{"compound": "Co3SO6", "space_group": "R3", "method": "ML-r2SCAN+U", "hole density-of-states effective mass [m0]": 8}
{"compound": "KH2F3", "space_group": "C2/c", "method": "ML-r2SCAN", "hole density-of-states effective mass [m0]": 19}
{"compound": "MnRuO₄", "space_group": "P2₁/c, monoclinic", "method": "ML-r2SCAN+U", "hole density-of-states effective mass [m0]": 2.9}
{"compound": "MgHg2Mn2Se5", "space_group": "I-4m2", "method": "ML-r2SCAN+rVV10", "hole density-of-states effective mass [m0]": 2.2}